ML-r²SCAN predicts that tetragonal Cu3Pt2Al [P4/mmm] has an imaginary part of the interband dielectric function at 1.25 eV of 28.4.